Machine-learning estimates for real and hypothetical materials

We ran ML-r2SCAN+rVV10 on Ba3LaSc2Te6 (C2/m) and found that its DOS at the Fermi level (SOC included) is 0.542 per eV per atom.

When MgTaRh2 (P4/mmm) is calculated with ML-r2SCAN, the DOS at the Fermi level (SOC included) is 0.66 per eV per atom.

When Sc2Rh5AgB2 (P4/mbm) is calculated with ML-r2SCAN, the DOS at the Fermi level (SOC included) is 0.483 per eV per atom.

When Y3La2Si4 (C2/m) is calculated with ML-r2SCAN, the DOS at the Fermi level (SOC included) is 0.599 per eV per atom.